Surrogate-model predictions

Calculations on interstitial Cu next to interstitial Li in Cu2O (space group Pn-3m) with estimated DFT-HSE06 (remark: shallow levels aren't counted) yield a (0/+1) donor level below the conduction band of 0.92 eV.
Calculations on the Na–S complex (Naᵢ–S(O)) in monoclinic HfO₂ (space group P2₁/c) with estimated DFT-HSE06 yield a binding energy (Fermi level at the host's own trapped hole's level, > 0 is attractive) of -1.74 eV.
With ML-predicted DFT-r2SCAN, we obtain for vacancy-mediated N diffusion on the P sublattice in zinc-blende GaP (space group F-43m) (charge state +1) a migration barrier of 2.83 eV.
With ML-predicted DFT-HSE06, we obtain for Re on Ga's site next to interstitial N in wurtzite GaN (space group P63mc) (remark: shallow levels aren't counted) a (+1/+2) double donor level above the valence band of 1.05 eV.
Calculations on the F–Be complex (Fᵢ–Be(B)) in h-BN (space group P6₃/mmc) with ML-DFT-HSE06 yield a binding energy (Be(B)⁻¹ + Fᵢ⁻¹ -> (Be(B)-Fᵢ)⁻², > 0 is attractive) of -0.56 eV.
Calculations on the P–Mg complex (P(N)–Mg(Si)) in Si₂N₂O (space group Cmc2₁) with ML-DFT-HSE06 yield a binding energy (neutral defects, > 0 is attractive) of 2.56 eV.
With estimated DFT-HSE06, we obtain for the N–C complex (Nᵢ–C(N)) in 2H-AlN (remark: shallow levels aren't counted) a (+2/+3) triple donor level above the valence band of 0.46 eV.
Calculations on the Mg–As complex (Mg(Si)–As(Si)) in 4H-SiC with estimated DFT-HSE06 (remark: shallow levels aren't counted) yield a (0/+1) donor level above the valence band of 0.31 eV.
With ML-estimated DFT-HSE06, we obtain for the H–K complex (Hᵢ–K(Mg)) in periclase (MgO) (remark: shallow levels aren't counted) a (0/+1) donor level above the valence band of 0.33 eV.
With ML-estimated DFT-HSE06, we obtain for Te on O's site next to W on Ti's site in rutile TiO2 (space group P42/mnm) a binding energy (Te(O)⁰ + W(Ti)⁺² -> (Te(O)-W(Ti))⁺², > 0 is attractive) of 0.2 eV.
With ML-estimated DFT-HSE06, we obtain for Cl on O's site next to interstitial vanadium (V, which isn't a vacancy) in monoclinic ZrO2 (space group P21/c) (remark: shallow levels aren't counted) a (-2/-1) double acceptor level above the valence band of 5.08 eV.
With surrogate DFT-HSE06, we obtain for the H–F complex (Hᵢ–F(Ge)) in zinc-blende SiGe (space group F-43m) (an ordered alloy) a binding energy (Fermi level at the valence band maximum, > 0 is attractive) of 1.46 eV.
Calculations on interstitial Ru diffusion in zinc-blende ZnS (space group F-43m) (charge state +2) with surrogate DFT-HSE06 yield a migration barrier of 1.35 eV.
With surrogate DFT-HSE06, we obtain for the Si–P complex (Si(Ga)–P(In)) in CuAu-type InGaAs₂ (an ordered alloy) a binding energy (neutral defects, > 0 is attractive) of 0.18 eV.
With estimated DFT-HSE06, we obtain for the Ge–C complex (Ge(Hf)–C(Hf)) in zircon-type HfSiO₄ a binding energy (Fermi level at the conduction band minimum, > 0 is attractive) of -0.9 eV.
With ML-DFT-HSE06, we obtain for the Li–Si complex (Liᵢ–Si(As)) in zinc-blende GaAs a binding energy (Fermi level at the valence band maximum, > 0 is attractive) of 0.37 eV.
With estimated DFT-HSE06, we obtain for the Sn–O complex (Sn(Al)–O(Al)) in sapphire (Al₂O₃) (remark: shallow levels aren't counted) a (-4/-3) transition level above the valence band of 6.37 eV.
Calculations on the Si–Se complex (Si(Ge)–Se(Ge)) in diamond-cubic Ge with estimated DFT-HSE06 (remark: shallow levels aren't counted) yield a (0/+1) donor level below the conduction band of 0 eV.
With surrogate DFT-HSE06, we obtain for the Li–Te complex (Liᵢ–Te(As)) in zinc-blende AlAs (space group F-43m) a binding energy (Te(As)⁺¹ + Liᵢ⁺¹ -> (Te(As)-Liᵢ)⁺², > 0 is attractive) of -0.38 eV.
With ML-DFT-HSE06, we obtain for the Zr–La complex (Zr(Be)–La(Be)) in α-BeO (remark: shallow levels aren't counted) a (+1/+2) double donor level above the valence band of 5.5 eV.
With ML-estimated DFT-HSE06, we obtain for the vacancy–Sn complex (V(Si)–Sn(Si)) in β-Si₃N₄ (space group P6₃/m) (remark: shallow levels aren't counted) a (0/+1) donor level above the valence band of 0.38 eV.
Calculations on vacancy-mediated Ti diffusion on the Si sublattice in fluorite-type NiSi₂ (space group Fm-3m) with ML-DFT-r2SCAN yield a migration barrier of 1.78 eV.
Calculations on the H–Ba complex (Hᵢ–Ba(Ga)) in β-Ga₂O₃ with ML-estimated DFT-HSE06 yield a binding energy (Ba(Ga)⁰ + Hᵢ⁺¹ -> (Ba(Ga)-Hᵢ)⁺¹, > 0 is attractive) of 0.56 eV.
Calculations on the N–Sn complex (Nᵢ–Sn(Zn)) in sphalerite ZnTe with ML-predicted DFT-HSE06 (remark: shallow levels aren't counted) yield a (-1/+1) transition level below the conduction band of 0.87 eV.